Within ML-r²SCAN, the (100) face of NaPaSe3 [Pm-3m] is found to have an ionisation energy of 5.4 eV.
Within ML-r2SCAN+rVV10, the (110) face of Co2Ge3S8 [P-4] (from the bulk band edges) is found to have an ionisation energy of 6.2 eV.
Within ML-r²SCAN, CaMgZn2Pd [Pnma] is found to have a ΔHf of -0.4 eV atom⁻¹.
CsFe4Ge4 [P-3m1] was studied in ML-r²SCAN, where its G equals 25 GPa.
Within ML-r²SCAN, the (10-10) face of Fe6Ir2C [P-3m1] is found to have an electron work function of 4.5 eV.
Within ML-HSE06, magnesium chromate [P3_121] is found to have a high-frequency dielectric constant ε∞ of 2.6.
An interstitial H atom (H_{i}) in Ag2HgGeTe2S2 [C2] was studied in ML-r2SCAN+rVV10 with HSE06 band edges (remark: further charges may be stable), where its (+1/0) CTL above the VBM equals 0.8 eV.
Within ML-r2SCAN+rVV10, MgZrTi2Al2Ge3 [P4mm] is found to have an estimated electronic band gap of 0.0 eV.
CeGdZn2As2O2 [P4mm] was studied in ML-r²SCAN, where its electron effective mass equals 0.5 m0.
NdCuAl3 [I4mm] was studied in ML-r²SCAN, where its bulk resistivity at room temperature equals 12 μΩ-cm.
La10PoB2S18 [P21/c] was studied in ML-r²SCAN, where its ΔHf equals -2.1 eV atom⁻¹.
Ta migration by the vacancy mechanism in ScTaW2C4 [P63mc] (path: the easiest) was studied in ML-r2SCAN on a learned potential's paths, where its migration energy barrier equals 4.4 eV.